Surrogate-model predictions

With ML-estimated r²SCAN+rVV10, we obtain for C2221 BaNb2O6(010) on P21/m HfSe3(001) a work of separation per unit area of 0.27 J/m^2. Calculations on the AlB2(0001)/PtSn2(111) interface with ML-estimated r²SCAN+rVV10 yield a work of separation per unit area of 1.18 J/m^2.